CsCl-type ZnPr, (221) slab by ML-r²SCAN → WF 3.0 eV
Pd2ZrTe3 [P21/m], (100) surface by ML-r2SCAN+rVV10 → WF 5.0 eV